Surrogate-model predictions for known or invented materials (not simulated directly).

We ran ML-r²SCAN+rVV10 on hexagonal Bi7O14Sr4Te3Y28 (P63/mmc) and found that its heat of formation is -2.09 eV per atom.
When orthorhombic NiTh2N3 (nickel thorium nitride) (Immm) is calculated with ML-r²SCAN, quasi-harmonic to first order, the r²SCAN orientation-averaged coefficient of linear thermal expansion at 300 K is 7.9 ppm/K.
When monoclinic Cl2N4Sr4W(102) (P21/m) (from the bulk band edges) is calculated with ML-r2SCAN, the ionisation energy is 3.38 eV.
We ran ML-r2SCAN on VPd9Sn2 (P4/mmm) and found that its shear modulus is 66 GPa.
We ran ML-r²SCAN+rVV10 with HSE06 band edges on the RbMnF3(100) [Pm-3m]/CsPbCl3(100) [Pm-3m] interface and found that its VBM of RbMnF3 relative to CsPbCl3 is -1.60 eV.
When B on Si's site in Ca2SiO4 (Pnma) is calculated with ML-HSE06 (remark: further charges may be stable), the trap level E_t − E_v (0/1-) is 1.61 eV.
When amorphous Hf0.5Sn0.5O1.71C0.19 on 4H-SiC is calculated with ML-r²SCAN with hybrid band edges (remark: a learned potential made the glass; this method failed a lab check), the conduction-band offset ΔE_c (Hf0.5Sn0.5O1.71C0.19 relative to 4H-SiC) is -0.33 eV.
When amorphous Ge44Se41Sb15 is calculated with ML-r²SCAN+D3 (remark: a learned potential made the glass), the formation energy is -0.06 eV per atom.
We ran ML-RPBE on monoclinic intermetallic MnPtRh(110) (Cm) and found that its CO adsorption energy (RPBE) is -1.70 eV.
When the diamond(111)–ScCo2 interface is calculated with ML-r2SCAN, the interfacial energy σ is 3.01 J m⁻².
When tetragonal Cl5Cs2RuS (I4mm) is calculated with ML-r²SCAN+U+rVV10, the effective mass of a hole (m*_h) is 4.1 m₀.
We ran ML-HSE06 on a learned potential's paths on O vacancy migration in trigonal Bi2CN2O2 (P-3m1) (ion charge: -2, path: the easiest) and found that its barrier height for migration is 0.51 eV.